crystal  space group  case  theory  remark  result
Ca3In3Al  C2/m  -  ML-r2SCAN  -  ΔE_f -0.49 eV per atom
HfScZnCoPt12  R-3m, No. 166  -  ML-r2SCAN  -  B_0 233 GPa
Th9VGa4Co3Mo3S32  R3m  -  ML-r2SCAN  -  predicted E_g 0.55 eV
Mn2SeS  P3m1  S on Mn's site, in the growth that favours it most  ML-r2SCAN with HSE06 band edges  further charges may be stable  E_form (E_F at midgap) 2.21 eV
Y-Ni-Mo-Ga compound Y2Ni4MoGa3  P3m1, No. 156  -  ML-r2SCAN  -  predicted E_g 0.00 eV
Ca-Hf-Cu compound Ca3HfCu8  Pmm2, No. 25  -  ML-r2SCAN  -  B_0 76 GPa
NbB on AlN(10-10)  -  -  ML-r2SCAN with HSE06 band edges  this method failed a lab check  n-type Schottky barrier height 2.63 eV
sodium lithium tin fluoride (NaLiSnF6)  P-31c, No. 163  -  ML-r2SCAN  without LO-TO splitting  highest phonon wavenumber at q = 0 (without LO–TO splitting) 590 1/cm